Estimates from a network trained on simulations for known or invented materials (not simulated directly):

compound; symmetry; case; method; remark; result
rhombohedral Y₂Sc₃V₅Sb₅ (0001); R3̄, #148; -; ML-r²SCAN; -; WF 3.0 eV
orthorhombic TbSnSi; Cmcm, #63; neutral Sn vacancy (V_Sn), Sn-rich; ML-r²SCAN; -; defect formation energy 1.4 eV
Ti₅Se₄ (110)/Bi₂GeO₅ (110) interface; -; -; ML-r2SCAN+rVV10 with HSE06 band edges; this method failed a lab check; n-type Schottky barrier height 0.3 eV
orthorhombic Pt₂₉Tl₇; Pmm2, #25; -; ML-r²SCAN; -; predicted band gap 0.0 eV
Ti4Ru3; I4/mmm; -; ML-r²SCAN; -; compression modulus 200 GPa
glassy 43.4SiO₂-20.5B₂O₃-36.1SrO (mol%); -; -; ML-r2SCAN with HSE06's shift; "a learned potential made the glass; this method failed a lab check"; predicted optical gap E_opt from Tauc extrapolation 6.6 eV
cubic NaAl; I4̄3d, #220; -; ML-r2SCANh; without LO-TO splitting; top zone-centre optical mode 346 cm⁻¹
rhombohedral Rb₂Tl₃Cd₄Hg₆Se₆O₉ (112̄0); R3m, #160; -; ML-r²SCAN; -; specific surface energy 0.3 J m⁻²
monoclinic RbAl₃Cr₄W₈S₃₂; P2/c, #13; -; ML-HSE06; -; high-frequency dielectric constant ε∞ 7.2
P dissolved in Ni at 500 K; -; -; ML-r²SCAN; -; grain-boundary segregation free energy ΔG_seg -1.1 eV
O dissolved in W at 500 K; -; -; ML-r²SCAN; -; grain-boundary segregation free energy ΔG_seg -3.2 eV
triclinic Tl₂PtAs₄Se₆S₂ (0 1 1); P1̄, #2; -; ML-r2SCAN+rVV10; -; specific surface energy 0.2 J m⁻²
Ta3Au on GaN(10-10); -; -; ML-r2SCAN with HSE06 band edges; this method failed a lab check; n-type Schottky barrier height 0.7 eV
orthorhombic K₂Pt₃S₄ (0 1 0); Fmmm, #69; from the bulk band edges; ML-r2SCAN+rVV10; -; ionization potential (IP) 3.9 eV
lead (111)/zinc blende-structured boron phosphide (110) interface; -; -; ML-r2SCAN+rVV10 with HSE06 band edges; -; n-type Schottky barrier height 1.3 eV
cubic VGa (2 2 1); Pm3̄m, #221; -; ML-r²SCAN; -; WF 4.3 eV